Machine-learning estimates, not calculations

## polar orthorhombic HfO2 (Pca2_1, #29), S dopant on an O site paired with a vanadium interstitial
surrogate hybrid DFT (HSE06) results
pairing energy (neutral defects, energy cost of separating the pair): 0.5 eV

## wurtzite ZnO (P63mc), As_O-N_O complex
surrogate HSE06 results
remark: shallow levels aren't counted
+3/+2 ionization level above the VBM: 0.35 eV

## rock-salt MgO, complex of Ti substituting for Mg and Ti on the Mg site
surrogate HSE06 results
binding energy of the complex formed via Ti_Mg(+1) + Ti_Mg(+1) → Ti_Mg–Ti_Mg(+2): -0.23 eV

## anatase TiO2 (I41/amd), nearest-neighbor pair of zirconium replacing a titanium atom and substitutional silicon on the titanium sublattice
ML-estimated HSE06 results
binding energy (positive if they attract) (Fermi level at the conduction band's bottom): 0.01 eV

## α-quartz SiO2, Be_Si substitution paired with phosphorus at a silicon site
ML-estimated HSE06 results
remark: shallow levels aren't counted
ε(+1/0) above the valence band maximum: 1.08 eV

## antiferrodistortive SrTiO3, Ag substituting for Ti as a nearest neighbour of Li at a site normally held by Sr
ML-predicted HSE06 results
pair binding energy at total charge -4: 0 eV

## crystalline InGaZnO4, with Ga and Zn ordered in rows, Fe on Zn's site next to a vacancy of Ga
ML-predicted HSE06 results
remark: shallow levels aren't counted
thermodynamic charge transition level (-1/-2) from the valence band: 1.46 eV

## zinc-blende CdTe, complex of Nb at a Cd site and Re in place of one Cd atom
ML-estimated HSE06 results
reaction energy gain for Nb_Cd(+1) + Re_Cd(0) → Nb_Cd–Re_Cd(+1): 0.15 eV

## zinc-blende GaP (F-43m), Li on Ga's site next to Lu on Ga's site
ML-HSE06 results
binding energy (positive if they attract) (Li_Ga(-2) + Lu_Ga(0) → Li_Ga–Lu_Ga(-2)): 0.09 eV

## hexagonal La2O3, nearest-neighbour configuration of one Fe atom in place of a host La atom and a single Hf atom replacing La
ML-predicted HSE06 results
binding energy associated with Fe_La(-3) + Hf_La(+1) → Fe_La–Hf_La(-2): 0.66 eV

## bixbyite Y2O3, complex of B in place of one Y atom and Zr at an Y site
ML-HSE06 results
energy released by the reaction B_Y(+2) + Zr_Y(+1) → B_Y–Zr_Y(+3): -0.02 eV

## Au (Fm-3m), Zn_Au–V_Au complex, fcc
ML-predicted r2SCAN results
migration barrier: 0.58 eV

## bixbyite In2O3, Be_In-Sn_In complex
ML-estimated HSE06 results
neutral complex dissociation energy: 1.89 eV

## HfZrO4 (Pc), Mn on Hf's site next to S on O's site, an ordered alloy
ML-predicted HSE06 results
binding energy (positive if they attract) (between neutral defects): 1.4 eV

## SiGe, ordered as zinc blende (the real alloy is random), nearest-neighbor pair of a Cu_i interstitial and phosphorus replacing a silicon atom
ML-estimated HSE06 results
energy released by the reaction P_Si(+1) + Cu_i(-1) → P_Si–Cu_i(0): 0.61 eV

## diamond, complex of the C interstitial and interstitial Cu at nearest-neighbour separation
ML-HSE06 results
complex binding energy for total charge 0: 3.78 eV